{"formula": "triclinic Ca4P6O19", "sg": "P-1", "case": "Ca-site Mg (Mg(Ca)), in the growth that favours it most", "xc": "ML-r²SCAN with HSE06 band edges", "remark": "further charges may be stable", "defect formation enthalpy with the Fermi energy at midgap [eV]": 0.51}
{"formula": "BeGeAs2", "sg": "I-42d", "case": "Se on As's site, in the growth that favours it most", "xc": "ML-r²SCAN with HSE06 band edges", "remark": "further charges may be stable", "defect formation enthalpy with the Fermi energy at midgap [eV]": 1.38}
{"formula": "tetragonal Be2SnGeAs4", "sg": "I-4", "case": "Ge-site Sb (Sb(Ge)), in the growth that favours it most", "xc": "ML-r²SCAN with HSE06 band edges", "remark": "further charges may be stable", "defect formation enthalpy with the Fermi energy at midgap [eV]": 0.82}
{"formula": "PbZr3O4F6", "sg": "Fm-3m", "case": "interstitial Pb, in the growth that favours it most", "xc": "ML-r²SCAN with HSE06 band edges", "remark": "further charges may be stable", "defect formation enthalpy with the Fermi energy at midgap [eV]": 4.20}
{"formula": "rhombohedral Cs2Hf(BO3)2", "sg": "R-3m", "case": "H interstitial (H(i)), in the growth that favours it most", "xc": "ML-r²SCAN with HSE06 band edges", "remark": "further charges may be stable", "defect formation enthalpy with the Fermi energy at midgap [eV]": 1.58}
{"formula": "cubic PdSi64 (palladium silicide)", "sg": "P-43m", "case": "Cu interstitial (Cu(i))", "xc": "an ML model of the study of a defect (r²SCAN, against HSE06's band edges)", "remark": "further charges may be stable", "mid-gap defect formation energy in the most favourable chemical-potential limit [eV]": 1.29}
{"formula": "Al2S3", "sg": "I41/amd", "case": "Si on Al's site, in the growth that favours it most", "xc": "ML-r²SCAN with HSE06 band edges", "remark": "further charges may be stable", "defect formation enthalpy with the Fermi energy at midgap [eV]": 0.51}
{"formula": "tetragonal Li2AcIn4CuSe9", "sg": "I-4", "case": "In-on-Ac antisite (In(Ac)), in the growth that favours it most", "xc": "ML-r²SCAN with HSE06 band edges", "remark": "further charges may be stable", "defect formation enthalpy with the Fermi energy at midgap [eV]": 0.79}
{"formula": "rhombohedral LuBi3O6 (lutetium bismuth oxide)", "sg": "R-3", "case": "K interstitial (K(i))", "xc": "an ML model of the study of a defect (r²SCAN, against HSE06's band edges)", "remark": "further charges may be stable", "mid-gap defect formation energy in the most favourable chemical-potential limit [eV]": 1.93}
{"formula": "LiBO2", "sg": "I-42d", "case": "Nb on Li's site, in the growth that favours it most", "xc": "ML-r²SCAN with HSE06 band edges", "remark": "further charges may be stable", "defect formation enthalpy with the Fermi energy at midgap [eV]": 4.82}
{"formula": "tetragonal ordered ZnSe0.2S0.8", "sg": "I-4m2", "case": "Se-site F (F(Se)), in the growth that favours it most", "xc": "ML-r²SCAN+rVV10 with HSE06 band edges", "remark": "further charges may be stable", "defect formation enthalpy with the Fermi energy at midgap [eV]": 0.98}
{"formula": "cubic ordered Sr0.5Ca0.5S", "sg": "Fd-3m", "case": "Sr-site Cs (Cs(Sr)), in the growth that favours it most", "xc": "ML-r²SCAN with HSE06 band edges", "remark": "further charges may be stable", "defect formation enthalpy with the Fermi energy at midgap [eV]": 0.94}